# Estimates from a network trained on simulations

[ML-r²SCAN] GaNbO4 in Cmcm: total infrared intensity = 6074 km/mol
[ML-r²SCAN with HSE06 band edges] La2Mg2O2SeSi in P3m1, missing Mg atom, at the allowed chemical potentials that minimize its formation energy (remark: further charges may be stable): formation energy with Fermi level at valence band top (charge -1) = 1.91 eV
[ML-r²SCAN] Rb2MgSnO4 in I-4: electron mass (along c) = 0.44 m_e
[ML-r²SCAN] NiPt5 in Cmmm: reflectance (633 nm) = 75.7 %